BeMgTb4Te8 (C2), Sm-for-Be substitution (Sm_{Be}), in the growth limit that most favours this defect | ML-r2SCAN+rVV10 with HSE06 band edges (remark: further charges may be stable) | defect formation energy with EF halfway between the VBM and CBM: 1.0 eV
dibarium silicate (P2_1/c), native Ba interstitial (Ba_{i}), in the growth limit that most favours this defect | ML-r2SCAN with HSE06 band edges (remark: further charges may be stable) | defect formation energy with EF halfway between the VBM and CBM: 3.3 eV
In3O6Sc2Y (C2/m), Y antisite on the Sc site (Y_{Sc}), in the growth limit that most favours this defect | ML-r2SCAN+rVV10 with HSE06 band edges (remark: further charges may be stable) | defect formation energy with EF halfway between the VBM and CBM: 0.0 eV
InAlSb2 (P-4m2), Al vacancy, in the growth that favours it most | ML-r2SCAN+rVV10 with HSE06 band edges (remark: further charges may be stable) | defect formation energy with EF halfway between the VBM and CBM: 1.9 eV
Ca2HfO4 (Pbam), Co-for-Hf substitution (Co_{Hf}), in the growth limit that most favours this defect | ML-r2SCAN with HSE06 band edges (remark: further charges may be stable) | defect formation energy with EF halfway between the VBM and CBM: 0.6 eV
ordered Cd0.5Zn0.5S (P-4m2), Ag-for-Cd substitution (Ag_{Cd}) | an ML model of the study of a defect (r2SCAN, against HSE06's band edges, with one trapped carrier's self-interaction removed) (remark: further charges may be stable) | formation energy of the defect with the Fermi level at mid-gap, under growth conditions that favour it: 0.4 eV
CaMo2O7 (P2_1), Nb-for-Mo substitution (Nb_{Mo}) | an ML model of the study of a defect (r2SCAN, against HSE06's band edges) (remark: further charges may be stable) | formation energy of the defect with the Fermi level at mid-gap, under growth conditions that favour it: 2.4 eV
CaCuSe (P63/mmc), Se vacancy, in the growth that favours it most | ML-r2SCAN with HSE06 band edges (remark: further charges may be stable) | defect formation energy with EF halfway between the VBM and CBM: 2.7 eV